These calculated values have been blurred a little, so none is exact.

The approximate r2SCAN value of the lowest energy found relative to the nearest pair (charge -2, 4.54 Å apart) for a pair made of strontium incorporated on the hafnium sublattice and tin incorporated on the hafnium sublattice in baddeleyite-type HfO2 is about 0.13 eV.
In the approximate r2SCAN description of a solid solution of zinc in iridium at a temperature of 900 K, the free energy of segregation to grain boundaries is -0.4 eV.
Turning to a LuPd(110)/WP2(010) stack, the approximate r²SCAN+rVV10 work of separation amounts to 2.0 J/m².
The approximate HSE06 result for the binding energy (positive if they attract) (between neutral defects) of a pair made of an oxygen interstitial and an oxygen interstitial in cubic Y2O3 (Ia-3, No. 206) is about 0.84 eV.
Property: migration barrier (in all three dimensions); system: silicon hopping between interstitial positions in fluorite-type CaF2 (Fm-3m, No. 225, neutral); approximate r2SCAN value: about 0.59 eV.
With approximate HSE06, the binding energy (positive if they attract) (between neutral defects) for a pair made of substitutional indium and substitutional gold in diamond cubic Si is about 1.11 eV.
Our approximate HSE06 estimate of the metastable transition level above valence band (+4/+3) for Ga on Mg's site next to N on O's site in MgO (Fm-3m) (remark: Ga_Mg–N_O(+4) may not be converged) is about 0.32 eV.
As for migration of the Zn_Ag–Vac_Ag pair in fcc Ag (Fm-3m, No. 225), the top of the highest hop in which the guest moves with approximate r2SCAN comes out at about 0.98 eV.
Approximate r²SCAN+rVV10 with HSE06 band edges electron barrier from the lower sheet into the upper for a bilayer with Mo0.25W0.75Te2 on top of WTeSe: 0.5 eV.
Our approximate r²SCAN+rVV10 with HSE06 band edges estimate of the valence offset (film less substrate) for the Cs2GeF6(111)/Sb2Te3(0001) interface is about -5.40 eV.
Note on the CrB4(001)/CaZn2As2(0001) interface (remark: this method failed a lab check: a barrier's change between two metals on one substrate): electron barrier with approximate r²SCAN+rVV10 with HSE06 band edges is about 0.7 eV.
For the Ba0.5Ca0.5GeO3–NaNbO3 heterointerface, strained to Ba0.5Ca0.5GeO3 (001) (remark: this method failed a lab check: barrier for electrons), the approximate dielectric-dependent hybrid + SOC electron barrier from the first layer into the second is 1.1 eV.
